Surrogate-model predictions

Compound  Method  Work of separation [J m-2]
F-43m InAs(110)/I4/mcm Ba₃SiO₅(112)  surrogate r2SCAN+rVV10  0.63